Surrogate-model predictions

With ML-predicted r²SCAN+rVV10, we obtain for copper tantalum selenide (110)/magnesium selenide (100) a work of separation of 0.53 J m-2.
With ML-predicted r²SCAN+rVV10, we obtain for neodymium monoselenide (100)/InGaO3(11-20) (remark: this method failed a lab check: work of separation) a work of separation of 2.31 J m-2.
Calculations on Im-3m Ta(111) on P42/mnm RuO2(100) with ML-predicted r²SCAN+rVV10 yield a work of separation of 6 J m-2.
Calculations on arsenic(0001)/Nb3Te(111) with ML-predicted r²SCAN+rVV10 yield a work of separation of 2.73 J m-2.
Calculations on Cmcm TiSi2(010) on Pm-3m NbRh3(100) with ML-predicted r²SCAN+rVV10 yield a work of separation of 4.88 J m-2.
With ML-predicted r²SCAN+rVV10, we obtain for MgAl2C2(0001)/antimony telluride (0001) a work of separation of 0.53 J m-2.
With ML-predicted r²SCAN+rVV10, we obtain for chrome carbide (001)/zinc silicon arsenide (100) (remark: this method failed a lab check: work of separation) a work of separation of 2.28 J m-2.
With ML-predicted r²SCAN+rVV10, we obtain for P63/mmc Ti3SiC2(0001) on F-43m AlAs(111)B (remark: this method failed a lab check: work of separation) a work of separation of 3.55 J m-2.